{"compound": "Fe1 Ge2 Ir1 La1 (116) surface", "space_group": "I-4m2, tetragonal", "method": "ML-r2SCAN", "specific surface energy [J/m²]": 1.21}
{"compound": "Ag1 As6 Er1 Hf2 (312) surface", "space_group": "I4/mcm, tetragonal", "method": "ML-r2SCAN+rVV10", "specific surface energy [J/m²]": 1.03}
{"compound": "ordered ZnSe0.5S0.5 (100) surface", "space_group": "P-4m2, tetragonal", "method": "ML-r2SCAN", "specific surface energy [J/m²]": 0.46}
{"compound": "Ti6Mo2SeS", "space_group": "P1", "system": "(001) surface", "method": "ML-r2SCAN", "specific surface energy [J/m²]": 1.43}
{"compound": "FrTaBr6", "space_group": "C2/c", "system": "(112) surface", "method": "ML-r2SCAN+rVV10", "specific surface energy [J/m²]": 0.18}
{"compound": "Nb1 O5 V1 (101) surface", "space_group": "P4/nmm, tetragonal", "method": "ML-r2SCAN", "specific surface energy [J/m²]": 0.57}
{"compound": "AgBGeSe4", "space_group": "I-4", "system": "(100) surface", "method": "ML-r2SCAN+rVV10", "specific surface energy [J/m²]": 0.55}
{"compound": "SnGe2Si", "space_group": "I-42d", "system": "(102) surface", "method": "ML-PBEsol", "specific surface energy [J/m²]": 1.04}
{"compound": "O3 Sc1 V1 (121) surface", "space_group": "Imma, orthorhombic", "method": "ML-r2SCAN", "specific surface energy [J/m²]": 1.34}
{"compound": "La2AuSb", "space_group": "Fm-3m", "system": "(111) surface", "method": "ML-r2SCAN", "specific surface energy [J/m²]": 0.75}
{"compound": "Fe5 Ge1 (001) surface", "space_group": "C2/m, monoclinic", "method": "ML-r2SCAN", "specific surface energy [J/m²]": 2.09}
{"compound": "Cl1 La1 Mo1 O4 (001) surface", "space_group": "C2/m, monoclinic", "method": "ML-r2SCAN", "specific surface energy [J/m²]": 0.34}